Estimates for ideal, clean interfaces

Task: estimate the estimated r2SCAN+rVV10 result for a film of WO3(001) on CaTiO3(001).
Answer: work of interfacial separation 0.94 J/m^2

Task: estimate the estimated r2SCAN+rVV10 result for a film of TaS2(0001) on SrAgP(10-10) (remark: this method failed a lab check: work of separation).
Answer: work of interfacial separation 0.74 J/m^2

Q: What does estimated r2SCAN+rVV10 give for a film of LuIr2(111) on CuSe2(101)?
A: The work of interfacial separation is 3.36 J/m^2.

Task: estimate the estimated r2SCAN+rVV10 result for a film of BiF3(010) on YPtSb(100).
Answer: work of interfacial separation 1.04 J/m^2

Q: What does estimated r2SCAN+rVV10 give for a film of NiTe2(0001) on Pd3S(001)?
A: The work of interfacial separation is 1.67 J/m^2.

Task: estimate the estimated r2SCAN+rVV10 result for a film of Cu2SnS3(010) on Ge(110).
Answer: work of interfacial separation 1.81 J/m^2

Q: What does estimated r2SCAN+rVV10 give for Pm-3m HoMg(110) on Fd-3m MgIn2S4(100) (remark: this method failed a lab check: work of separation)?
A: The work of interfacial separation is 2.69 J/m^2.

Task: estimate the estimated r2SCAN+rVV10 result for a film of Ti3SiC2(0001) on ZnAl2Se4(100) (remark: this method failed a lab check: work of separation).
Answer: work of interfacial separation 2.25 J/m^2

Task: estimate the estimated r2SCAN+rVV10 result for Pnma IrSi(010) on P63/mmc WS2(0001) (remark: this method failed a lab check: work of separation).
Answer: work of interfacial separation 1.32 J/m^2

Task: estimate the estimated r2SCAN+rVV10 result for a film of LiZn(110) on SrNb2O6(010) (remark: this method failed a lab check: work of separation).
Answer: work of interfacial separation 1.24 J/m^2

Task: estimate the estimated r2SCAN+rVV10 result for a film of KMgF3(110) on PtP2(100).
Answer: work of interfacial separation 0.55 J/m^2

Task: estimate the estimated r2SCAN+rVV10 result for P-3m1 Sc2C(10-10) on R-3m Bi(0001).
Answer: work of interfacial separation 1.66 J/m^2

Q: What does estimated r2SCAN+rVV10 give for P63/mmc Zr2InN(0001) on Pm-3m SrTl(110)?
A: The work of interfacial separation is 2.26 J/m^2.

Q: What does estimated r2SCAN+rVV10 give for a film of RuB2(001) on ScPt3(100)?
A: The work of interfacial separation is 4.14 J/m^2.

Q: What does estimated r2SCAN+rVV10 give for F-43m BAs(111)B on R-3m NaLuS2(0001)?
A: The work of interfacial separation is 0.5 J/m^2.

Q: What does estimated r2SCAN+rVV10 give for Rh(001) on a B-terminated ZrB2(0001) substrate (remark: this method has passed no lab check, and failed one on pairs that react)?
A: The work of separation (WoS) is 5.83 J/m^2.